Surrogate-model predictions

| formula | theory | remark | result |
|---|---|---|---|
| CsCl-type SmRh (111)/ε-GaSe (0001) junction | ML-estimated r2SCAN+rVV10 | this method failed a lab check: work of separation | work of separation per unit area 1.2 J/m2 |
| Cmcm ZrGe2(010) on Fm-3m Rb2O(100) | ML-estimated r2SCAN+rVV10 | this method failed a lab check: work of separation | work of separation per unit area 0.6 J/m2 |
| cubic Rb2Te (111)/rhombohedral CrCl3 (0001) junction | ML-estimated r2SCAN+rVV10 | - | work of separation per unit area 0.2 J/m2 |
| I41md TaAs(101) on Pm-3m RbCaF3(110) | ML-estimated r2SCAN+rVV10 | this method failed a lab check: work of separation | work of separation per unit area 1 J/m2 |
| orthorhombic GeS (100)/trigonal Se (10-10) junction | ML-estimated r2SCAN+rVV10 | - | work of separation per unit area 0.3 J/m2 |
| tetragonal CuAu (110)/cubic Mo3Ge (111) junction | ML-estimated r2SCAN+rVV10 | - | work of separation per unit area 3.5 J/m2 |
| P42/mnm MoO2(001) on Fm-3m RbF(100) | ML-estimated r2SCAN+rVV10 | this method failed a lab check: work of separation | work of separation per unit area 0.7 J/m2 |
| hexagonal Pd2Ge (10-10)/hexagonal In2Se3 (10-10) junction | ML-estimated r2SCAN+rVV10 | this method failed a lab check: work of separation | work of separation per unit area 1.4 J/m2 |
| AuCu3-type TmIn3 (110)/TiO2 (101) [I41/amd] junction | ML-estimated r2SCAN+rVV10 | this method failed a lab check: work of separation | work of separation per unit area 1.4 J/m2 |
| orthorhombic CaTi2O4 (001)/tetragonal Bi2O2Se (101) junction | ML-estimated r2SCAN+rVV10 | this method failed a lab check: work of separation | work of separation per unit area 1.6 J/m2 |
| Pm-3m TbHg(110) on P42/mnm GeO2(100) | ML-estimated r2SCAN+rVV10 | this method failed a lab check: work of separation | work of separation per unit area 3.2 J/m2 |
| cubic Fe (110)/trigonal SiO2 (10-11) junction | ML-estimated r2SCAN+rVV10 | this method failed a lab check: work of separation | work of separation per unit area 2.6 J/m2 |
| cubic LaPb3 (110)/hexagonal NbN (10-12) junction | ML-estimated r2SCAN+rVV10 | - | work of separation per unit area 2.4 J/m2 |
| Cu(001) on PtSi(111) (MnP structure) | ML-estimated r2SCAN+rVV10 | this method has passed no lab check, and failed one on pairs that react | interface separation energy 2.9 J/m2 |
| cubic ScSb (100)/tetragonal Ni3P (110) junction | ML-estimated r2SCAN+rVV10 | - | work of separation per unit area 1.9 J/m2 |
| tetragonal YSi2 (001)/hexagonal TaSi2 (0001) junction | ML-estimated r2SCAN+rVV10 | - | work of separation per unit area 2.8 J/m2 |
| cubic HoTl (100)/orthorhombic LaRh (001) junction | ML-estimated r2SCAN+rVV10 | - | work of separation per unit area 2.4 J/m2 |
| pyrite CoS2 (100)/tetragonal CaHI (001) junction | ML-estimated r2SCAN+rVV10 | this method failed a lab check: work of separation | work of separation per unit area 0.3 J/m2 |
| Fm-3m ScSe(100) on Ibam SiSe2(010) | ML-estimated r2SCAN+rVV10 | this method failed a lab check: work of separation | work of separation per unit area 0.4 J/m2 |
| P-6m2 TaN(11-20) on P42/nmc ZrO2(001) | ML-estimated r2SCAN+rVV10 | this method failed a lab check: work of separation | work of separation per unit area 2.2 J/m2 |
| hexagonal Cd (0001)/monoclinic HfTe3 (001) junction | ML-estimated r2SCAN+rVV10 | - | work of separation per unit area 0.6 J/m2 |
| CsCl-type PrCd (110)/orthorhombic YSi (010) junction | ML-estimated r2SCAN+rVV10 | - | work of separation per unit area 1.6 J/m2 |
| orthorhombic Ni3B (010)/fcc Ni (111) junction | ML-estimated r2SCAN+rVV10 | - | work of separation per unit area 4.9 J/m2 |
| orthorhombic Bi2SiO5 (100)/rhombohedral KLaO2 (10-14) junction | ML-estimated r2SCAN+rVV10 | - | work of separation per unit area 1.2 J/m2 |